Estimates, from a fitted model

Each compound, then its ML-estimated direct energy gap [eV]
Rb1.84Cs0.16CuSiS4, 3.24
Cd2S3 (P-3m1), 2.54
NaMgSbSe3, 1.93
SnAuS, 1.07
Ge0.8Sn0.2S, 1.47
SiIrSb, 1.22
cubic ZnAl0.79Ga1.21O4 (Fd-3m), 5.62
SrHoCuO3, 3.76